Estimates, from a fitted model

# ML-estimated band-gap energy [electron-volts]
HoH$_{1.39}$O$_{0.61}$ is 1.98
ordered Ga$_{0.75}$Al$_{0.25}$Sb is 0.97
AgAl$_{0.1}$Ga$_{0.9}$O$_{2}$ is 2.62
Rb1.8Cs0.2In3 is 0.39
ZnCuAgSnSe$_{4}$ is 1.00
CsPb$_{0.81}$Sn$_{0.19}$I$_{3}$ is 1.52
Dy(AlS2)3 is 2.90
MgYbInS$_{4}$ is 2.47